{"compound": "dirubidium trimolybdate", "space_group": "Pnma, no. 62", "method": "ML-r2SCAN+U and HSE06", "static dielectric constant": 10.1}
{"compound": "Si3S2O", "space_group": "R-3m, no. 166", "method": "ML-r2SCAN", "shear modulus [GPa]": 24.5}
{"compound": "Ti(10-11)/monolayer HfSe2", "method": "ML-r2SCAN+rVV10", "unrelaxed work of separation [J/m²]": 2.43}
{"compound": "amorphous Ge24Ag53Y23", "method": "ML-r2SCAN+rVV10", "remark": "a learned potential made the glass", "Young's modulus [GPa]": 64}